Calculated results with some random noise added

Q: What does approximate DFT (r2SCAN) give for Cl migration by the vacancy mechanism in BeO (P63mc) (wurtzite, on O's site, paired with a vacancy of O, charge +1) (remark: At the highest saddle the closed shell isn't the lowest electronic state)?
A: The migration barrier within the (0 0 1) plane is 5.38 eV.

Task: estimate the approximate DFT (r2SCAN) result for As diffusing interstitially in carbon (Fd-3m, No. 227) (diamond-cubic, q=-1) (remark: The program warned of excitonic_instability at the lowest form or on the highest hop, so an electronic state may not be the lowest; At the highest saddle the closed shell isn't the lowest electronic state; If the spin changes on the way, to 2 unpaired electrons, the barrier in r2SCAN could be as low as 7.31 eV; If the spin changes on the way, to 2 unpaired electrons, the barrier in HSE06 could be as low as 7.57 eV).
Answer: migration energy (Em) for three-dimensional transport 7.48 eV

Task: estimate the approximate DFT (r2SCAN) result for diffusion of O-site S via O vacancies in lanthanum oxide (P-3m1, No. 164) (hexagonal, q=0) (remark: At the highest saddle the closed shell isn't the lowest electronic state; In r2SCAN a state with 2 unpaired electrons is lower at the lowest form or the saddle, and no path was calculated in it).
Answer: migration barrier within the (0 0 1) plane 2.91 eV

Task: estimate the approximate DFT (r2SCAN) result for diffusion of Pt-site Co via Pt vacancies in platinum (remark: In r2SCAN the guest polarises the host, so that the supercell has 24 Bohr magnetons at the lowest form, and 20 at the saddle; The program warned of saddle_point at the lowest form or on the highest hop, so an electronic state may not be the lowest).
Answer: migration energy (Em) for three-dimensional transport 1.41 eV

Task: estimate the approximate hybrid DFT (HSE06) result for Zr diffusing interstitially in YAG (Ia-3d, No. 230) (garnet, q=+4) (remark: In r2SCAN a form with the displaced host atom further from the guest, or the host further rearranged, lies up to 0.2 eV below the lowest compact form).
Answer: migration energy (Em) for three-dimensional transport 2.22 eV

Task: estimate the approximate DFT (r2SCAN) result for diffusion of Si-site Te via Si vacancies in silicon carbide (F-43m, No. 216) (3C, q=0) (remark: r2SCAN's barrier changed by +0.47 eV from the smaller supercell to the larger, so it may not be converged in the cell's size; The program warned of excitonic_instability at the lowest form or on the highest hop, so an electronic state may not be the lowest; At the highest saddle the closed shell isn't the lowest electronic state).
Answer: migration energy (Em) for three-dimensional transport 5.95 eV

Q: What does approximate DFT (r2SCAN) give for diffusion of O-site C via O vacancies in germanium dioxide (P4_2/mnm, No. 136) (rutile, q=0, unpaired electrons: 2) (remark: In HSE06 the form with 0 unpaired electrons is 0.08 eV lower, and its own barrier is 2.84 eV)?
A: The migration energy (Em) for three-dimensional transport is 3.26 eV.